Machine-learned estimates follow: all values approximate what the named method would give, and none is a calculation or measurement. Some random noise has been added.

Result for V(110)/LaAlO3(11-20) (rhombohedral perovskite structure) with 8.7e14 Ti atoms per square centimetre between film and substrate (remark: this method failed a lab check: a work of adhesion's change between two substrates), surrogate r2SCAN+rVV10 level, film-substrate work of separation (including relaxation, with the impurity remaining on the surface where it is more stable): about 2.6 J/m2.
For the work of separation after relaxation for the Ru(0001)-on-C-ended tungsten carbide-type WC(0001) interface carrying an amount of Mg equivalent to 0.17 ML (remark: this method has passed no lab check, and failed one on pairs that react), the surrogate r2SCAN+rVV10 value is 3.66 J/m2.
Density functional theory with surrogate r2SCAN puts the interfacial work of separation (both surfaces relaxed, impurity retained by the one that binds it more strongly) for Sn(100) bonded to molybdenum disilicide-type WSi2(001) with an amount of Cl equivalent to 1.08 ML in between (remark: not checked against measurements) at 0.4 J/m2.
For a layer of Sc(0001) on a substrate of CrB-type VB(101) with O at a dose of 1.3e15 cm^-2 sandwiched between them (remark: not checked against measurements), the separation energy per unit area (after relaxation, impurity kept on the side that minimizes the energy) at the surrogate r2SCAN level of theory is 2.2 J/m².
For a system consisting of the Pt(001)/monoclinic tungsten trioxide-type WO3(010) stack with B at an areal density of 10.8 nm^-2 between the layers (remark: not checked against measurements), the surrogate r2SCAN work of separation (relaxed separated slabs minus the joined interface, per unit area, with the impurity on its preferred side) is about 1.1 J/m².
The entry for a film of Zn(0001) on FeB-type HfSi(111) with Cl at a coverage of 1/3 ML at the interface (remark: this method has passed no lab check, and failed one on pairs that react) records the surrogate r2SCAN+rVV10 work of separation as 0.48 J/m².
Based on surrogate r2SCAN, the work of separation after relaxation for Ta(110) on Ti5Si3(10-10) (Mn5Si3 structure) with 13.2 atoms/nm² of S where the two meet (remark: not checked against measurements) is estimated at 2.0 J/m2.
In the surrogate r2SCAN+rVV10 description of corundum-type In2O3(01-12) covered first with O impurities at 1.4e15 cm⁻² and then with Co(0001) (remark: this method failed a lab check: a work of adhesion's change between two substrates), the work of separation after relaxation is 0.55 J/m2.
Result for the RuAl(110)/LaAlO3(10-14) (rhombohedral perovskite structure) interface after the addition of C at an areal density of 12.3 nm^-2 (remark: not checked against measurements), surrogate r2SCAN level, film-substrate work of separation (including relaxation, with the impurity remaining on the surface where it is more stable): about 0.55 J/m2.
Density functional theory with surrogate r2SCAN+rVV10 puts the work of separation after relaxation for rock salt-type ScN(001) covered first with 1/2 ML of B and then with Ti(0001) (remark: this method failed its lab check) at about 2.7 J/m2.
What does surrogate r2SCAN+rVV10 give for the relaxed film-substrate work of separation of the Ru(0001)/zircon-type YVO4(110) interface after the addition of 5.3 F atoms per square nanometre (remark: this method failed a lab check: a work of adhesion's change between two substrates)? about 1.8 J/m2.
[surrogate r2SCAN+rVV10] The relaxed work of separation (impurity left on the energetically preferred surface) for CrB-type VB(111) coated with Au(001), with B at a dose of 1.1e15 cm^-2 at the boundary (remark: this method has passed no lab check, and failed one on pairs that react) is 2.6 J/m2.
